Machine-learning estimates, not calculations

Compound & Theory & Remark & Reversible work per unit area to separate the interface into two free surfaces [J/m^2] \\
\hline
Na(110) on TiC(001) (rock salt structure) & ML-predicted r2SCAN+rVV10 & this method has passed no lab check, and failed one on pairs that react & 0.93 \\